Estimates for ideal, clean interfaces

P4/mmm CoPt(001)/I-42d ZnSiAs2(110) interface
functional: ML-predicted r²SCAN+rVV10
remark: this method failed a lab check: work of separation
work of separation: 3.22 J/m²

P63/mmc Tc(0001)/C2/c SnNb2O6(100) interface
functional: ML-predicted r²SCAN+rVV10
remark: this method failed a lab check: work of separation
work of separation: 1.39 J/m²

Ti(0001) on Ti-ended TiB2(0001) (aluminium diboride structure)
functional: ML-predicted r²SCAN+rVV10
remark: this method has passed no lab check, and failed one on pairs that react
work of separation: 4.49 J/m²

Pm-3m LaPd3(100) on Fd-3m MgRh2O4(100)
functional: ML-predicted r²SCAN+rVV10
remark: this method failed a lab check: work of separation
work of separation: 4.1 J/m²